Properties predicted by machine learning for real and hypothetical materials (not first-principles results):

We ran ML-r²SCAN on v_Cs⁰ in Cs2CaHgF6 [Fm-3m] (cesium chemical potential at its upper limit) and found that its formation energy E_f is 6.37 eV.
We ran ML-r²SCAN on v_Ta⁰ in Ta2Ga5 [P4/mbm] (tantalum chemical potential at its upper limit) and found that its formation energy E_f is 1.06 eV.